Calculated results with some random noise added

According to approximate HSE06, aluminum-site yttrium complexed with oxygen-site nitrogen in corundum (Al2O3) has a binding energy (positive if they attract) (N_O(+1) + Y_Al(0) → N_O–Y_Al(+1)) of 0.81 eV.
According to approximate HSE06, hafnium-site scandium complexed with hafnium-site scandium in monoclinic HfO2 has a binding energy (positive if they attract) (Sc_Hf(-1) + Sc_Hf(-1) → Sc_Hf–Sc_Hf(-2)) of -0.21 eV.
At the approximate r2SCAN level, V_Si-mediated Sb_Si diffusion in 4H-SiC (+1 charge state, unpaired electrons: 2) shows a migration barrier (within the (0 0 1) plane) of 5.57 eV.
At the approximate HSE06 level, Mg on B's site next to a vacancy of B in BN (F-43m) (remark: Mg_B–v_B(0) can rearrange into a lower defect; Mg_B–v_B can rearrange into a lower defect) shows a transition level above valence band (0/-1) of 2.21 eV.